| crystal | symmetry | theory | electron work function [eV] |
|---|---|---|---|
| Ce3Ga4Si6(10-12) | No. 164 | ML-r2SCAN | 3.9 |